Machine-learning estimates, not calculations

{"compound": "bixbyite Sc2O3", "system": "interstitial Cl and the N_i defect on neighbouring sites", "method": "ML-HSE06", "remark": "shallow levels aren't counted", "+2/0 charge-state transition energy above the VBM [eV]": 2.24}
{"compound": "4H-SiC", "system": "Re substituting Si and migrating via a Si vacancy with charge +3", "method": "surrogate r2SCAN", "activation energy for migration [eV]": 5.1}
{"compound": "α-Al2O3", "system": "Mg_Al substitution paired with a Mn interstitial", "method": "surrogate HSE06", "remark": "shallow levels aren't counted", "E(+2/+1) − E_VBM [eV]": 2.2}
{"compound": "bulk 2H-WSe2", "system": "complex of a fluorine atom occupying a selenium site and a N_i interstitial", "method": "estimated HSE06", "energy gain upon F_Se(0) + N_i(-1) → F_Se–N_i(-1) [eV]": 1.08}
{"compound": "InP", "space_group": "F-43m", "system": "interstitial Cu diffusion, zinc-blende, charge +2", "method": "estimated r2SCAN", "migration energy [eV]": 0.57}
{"compound": "C", "space_group": "Fd-3m", "system": "B atom occupying a C site next to Cd on the C site", "method": "surrogate HSE06", "remark": "shallow levels aren't counted", "-2/-3 level relative to the VBM [eV]": 5.24}
{"compound": "α-quartz SiO2", "system": "lithium on the silicon site beside carbon replacing an oxygen atom", "method": "ML-estimated HSE06", "binding energy for C_O(0) + Li_Si(-1) → C_O–Li_Si(-1) [eV]": 4.97}
{"compound": "α-SnO", "space_group": "P4/nmm", "system": "Mn atom occupying a Sn site next to a Be_i interstitial", "method": "ML-estimated HSE06", "binding energy with the Fermi level at the conduction band's bottom [eV]": 1}
{"compound": "HfO2", "space_group": "Pca21", "system": "Sn substituting for Hf beside Se replacing an O atom", "method": "ML-HSE06", "remark": "shallow levels aren't counted", "thermodynamic 0/-2 level above the valence band [eV]": 4.67}
{"compound": "2H-MoS2", "system": "K_i defect next to F occupying one S site", "method": "surrogate HSE06", "charge-neutral pair binding energy [eV]": 0.85}
{"compound": "h-BN", "system": "extra, interstitial manganese atom beside zinc at a boron site", "method": "surrogate HSE06", "remark": "shallow levels aren't counted", "position of the 0/-1 level above the VBM [eV]": 5.09}
{"compound": "Hf0.5Zr0.5O2 in hafnia's polar orthorhombic form, with Hf and Zr in alternate (001) planes", "system": "nearest-neighbor pair of lithium at a hafnium site and a potassium atom occupying a zirconium site", "method": "estimated HSE06", "remark": "shallow levels aren't counted", "energy of the 0/-1 transition above the valence band top [eV]": 1.23}
{"compound": "wurtzite GaN", "system": "Na at a Ga site next to an extra, interstitial F atom", "method": "ML-HSE06", "remark": "shallow levels aren't counted", "-2/-3 charge-state transition energy above the VBM [eV]": 2.14}
{"compound": "cubic GaAs", "system": "Cu occupying one Ga site and P at a site normally held by Ga on neighbouring sites", "method": "estimated HSE06", "complex binding energy with E_F at the conduction band's bottom [eV]": 0.27}
{"compound": "zinc-blende ZnS", "system": "interstitial Ge atom, q = 0", "method": "ML-r2SCAN", "hopping barrier for long-range diffusion [eV]": 0.72}
{"compound": "zinc-blende ZnSe", "system": "Li on Zn's site next to Te on Se's site", "method": "estimated HSE06", "binding energy (positive if they attract) (between neutral defects) [eV]": 0.25}
{"compound": "β-Si3N4", "system": "B on Si's site next to Te on N's site", "method": "ML-predicted HSE06", "remark": "shallow levels aren't counted", "transition level above valence band (+2/+1) [eV]": 0.51}
{"compound": "diamond cubic Si", "system": "nearest-neighbor pair of a N interstitial and an extra, interstitial Fe atom", "method": "surrogate HSE06", "binding energy for all-neutral constituents [eV]": 1.46}
{"compound": "rutile GeO2", "system": "C_Ge substitutional defect adjacent to interstitial H", "method": "ML-predicted HSE06", "remark": "shallow levels aren't counted", "transition level above valence band (+1/-1) [eV]": 3.57}
{"compound": "cubic BAs", "system": "1NN complex of a single Ti atom replacing B with a single Ti atom replacing B", "method": "ML-HSE06", "remark": "shallow levels aren't counted", "+1/0 level, VBM-referenced [eV]": 0.97}
{"compound": "α-Ge", "system": "extra, interstitial H atom beside a Ti_Ge substitution", "method": "ML-HSE06", "complex binding energy for total charge -1 [eV]": 0.51}
{"compound": "fluorite CaF2", "system": "La_Ca-Si_Ca complex", "method": "estimated HSE06", "binding energy (positive if they attract) (La_Ca(+1) + Si_Ca(-2) → La_Ca–Si_Ca(-1)) [eV]": 1.3}
{"compound": "cuprite Cu2O", "system": "interstitial Be atoms with charge +2", "method": "ML-predicted r2SCAN", "migration barrier [eV]": 0.62}
{"compound": "monoclinic ZrO2", "system": "Zn_Zr with a neighbouring V_Zr carrying total charge -6", "method": "ML-estimated HSE06", "migration barrier [eV]": 2.23}